Read every value below as a machine-learned estimate of what the stated method would give, not as a calculation or measurement. Some random noise has been added.

Note that the ML-estimated r2SCAN segregation energy (final minus initial energy as the dopant leaves the semiconductor interior for the best interface site) for a single vanadium interstitial placed at the Ru2Si-on-SiGe(001) interface (remark: an idealized interface) is -1.9 eV.
When the Mn_i defect with one Pd atom in an interstitial position as its nearest neighbour in silicon (remark: all defects neutral) is treated with ML-estimated HSE06, the pairwise binding energy is about 1.28 eV.
Going by ML-estimated HSE06, the sequential binding energy (energy with which the preformed neutral cluster holds one further neutral interstitial) for interstitial O held at the vacancy-centred Se4V cluster in silicon should be 1.0 eV.
With exchange and correlation described by ML-estimated r2SCAN, the bulk-to-interface segregation energy for the Pd_i defect at the amorphous Dy2O3/SiGe(001) interface (remark: an idealized interface; a learned potential made the glass) is about -0.9 eV.
Question: For an overlayer of W(110) on IrO2(100) (rutile structure) with 1.3e15 N atoms per square centimetre at the buried interface (remark: not checked against measurements), what is the interfacial work of separation in ML-estimated r2SCAN? Answer: 2.6 J/m2.
If ML-estimated HSE06 is used for the nearest-neighbour pair of the Cl_S substitutional defect and an empty W lattice site in bulk 2H-WS2, the resulting neutral binding energy (referenced to the two isolated neutral defects, positive if pairing is favoured) is 1.47 eV.
The entry for the Be(0001)/fluorite-type NiSi2(110) junction incorporating B at an areal density of 9.8 nm^-2 (remark: this method has passed no lab check, and failed one on pairs that react) records the ML-estimated r2SCAN+rVV10 interfacial work of separation as about 2.27 J/m².
Applied to SiGe (F-43m) with one B atom in place of a host Si atom sitting right next to the Ga-on-Ge substitution (remark: all defects neutral), ML-estimated HSE06 gives the pairwise binding energy as 0.3 eV.
The ML-estimated HSE06 total neutral-cluster binding energy for the Se2Mg2V cluster in Si is 8.2 eV.
The value we adopt for the ML-estimated r2SCAN solute segregation energy (energy with the dopant at its preferred interface site less that with it in the semiconductor) of a substitutional B atom sitting between the amorphous PrYO3 film and the Ge(001) surface (remark: an idealized interface; a learned potential made the glass) is about -2.0 eV.
The predicted relaxed work of separation (cost per unit area of detaching the film, with the impurity on the more favourable face) for NbB(111) (CrB structure) covered first with 4.9 atoms/nm² of N and then with Tl(0001) (remark: this method has passed no lab check, and failed one on pairs that react), using ML-estimated r2SCAN+rVV10, is 1.0 J/m².
